Estimates, from a fitted model

ML-estimated fundamental band gap [eV]
KYO2, 6.1
Mg0.9Ca0.1Al2Te2O2, 2.9
P2TeS5.99O0.01, 2.1
Ti0.39V0.61O, 0.06
FeBr1.92I0.08, 4.2
AgBiTe0.4S1.6, 0.60
CuAl0.1In0.9Se2, 1.1
HgAl2O4, 3.6
CsSnBr0.1Cl2.9, 2.7
Lu0.69Tm0.31VO4 [I41/amd], 3.7
In0.86Rh1.14O3, 1.8
Li2Ni3H2S3O12F4, 4.8
BaCsPO4, 6.9
PbGdOSeN, 1.1
LiAsS2O8, 5.5
Zn0.4352Cd0.4908Al0.066Te1.008 [P63mc, hexagonal], 1.9
PbW0.95Ta0.05O4, 3.9
ZrCaRb2I2Cl6, 3.4
Mg6La5S7O4, 2.6
In0.96Ga0.04CuS2, 1.5
VBa2HO5, 3.5
FeS3Br4O2, 2.3
GaCa2LiO4 [Pmn21, orthorhombic], 5.5
Ga2CdNbErO8, 3.7
Cd0.95Sn0.05Br2, 4.3
CsCd4Ga4.9In0.1S12, 3.1
HgSb2S4, 1.7
Ba0.13TiPb0.87O3, 3.6
Ba2Co2.94Tm0.06O5 [Cmmm, orthorhombic], 1.6
magnesium hafnate, 6.4
CsBPb2I8, 2.3
Mn0.5Sn0.5O2, 2.1